Surrogate-model predictions

formula; theory; remark; work of separation [J/m²]
fcc silver(110)/orthorhombic Fe3Al2Si4(021) interface; ML-r²SCAN+rVV10; -; 2.1
fcc gold(111)/β-Ta2N(10-10) interface; ML-r²SCAN+rVV10; -; 3.1
antiperovskite Ti3AlN(100)/cubic iron(100) interface; ML-r²SCAN+rVV10; -; 5.4
trigonal hafnium disulfide (0001)/rhombohedral barium hexafluorostannate (11-20) interface; ML-r²SCAN+rVV10; -; 0.2
interface between potassium(110) and aluminum nitride (10−10); ML-r²SCAN+rVV10; this method failed its lab check; 0.8
monoclinic molybdenum dioxide (10-1)/trigonal platinum diselenide (0001) interface; ML-r²SCAN+rVV10; -; 0.3
Cmcm CrB(010) on Pm-3m Sr3BiN(100); ML-r²SCAN+rVV10; this method failed a lab check: work of separation; 1.6
antifluorite diiridium phosphide (110)/hexagonal Pt2Si3(0001) interface; ML-r²SCAN+rVV10; -; 3.3
I41md NbAs(103) on Pm-3m ThTe(100); ML-r²SCAN+rVV10; -; 3.2
fcc platinum(110)/antiperovskite Ti3AlN(110) interface; ML-r²SCAN+rVV10; -; 7.5
orthorhombic LaRh(010)/orthorhombic SrCaSi(001) interface; ML-r²SCAN+rVV10; this method failed a lab check: work of separation; 1.2
hexagonal aluminum diboride (10-11)/monoclinic Co2Al9(011) interface; ML-r²SCAN+rVV10; -; 2.6
hexagonal strontium(10-11)/CsCl-type SmRh(110) interface; ML-r²SCAN+rVV10; -; 1.6
I4/mcm Mo5Si3(101) on C2/m SrBi2O4(100); ML-r²SCAN+rVV10; this method failed a lab check: work of separation; 1.1
cubic yttrium monoselenide (100)/cubic ScPt3(110) interface; ML-r²SCAN+rVV10; -; 3
cubic iron(110)/ferroelectric orthorhombic hafnium oxide (110) interface; ML-r²SCAN+rVV10; this method failed a lab check: work of separation; 2